Values estimated by a neural network for materials that may not exist.

- CrV2Se6 in C2/m: ML-r2SCAN+rVV10 spontaneous magnetization 0.254 T
- C10H16Cl5Ag3Li4Se2 in C2/c, no. 15: ML-r2SCAN + SOC conduction band spin splitting parameter αc 0.0000 eV Å
- strontium arsenide in Pnma, no. 62: ML-r2SCAN+rVV10 and r2SCAN electron polaron binding energy Ep 20 meV
- TiN(001) on LiNbO3(11−20) (lithium niobate structure): ML-r2SCAN+rVV10 (remark: this method failed a lab check) W_adh (upper limit 2 × metal surface energy) 1.57 J m-2